Learned estimates of DFT results for materials that may not exist (not first-principles results).

[ML-r2SCAN meta-GGA] Co5La4Cu (space group R-3m), (11-20)-oriented surface: work function Φ = 2.70 eV
[ML-r2SCAN meta-GGA] RhHfLa (space group Pnma), (100)-oriented surface: work function Φ = 2.54 eV
[ML-r2SCAN meta-GGA] PtEr (space group Cmcm), (101)-oriented surface: work function Φ = 3.49 eV
[ML-r2SCAN meta-GGA] Y6Pd5Cu (space group Cmmm), (511) surface: work function Φ = 3.13 eV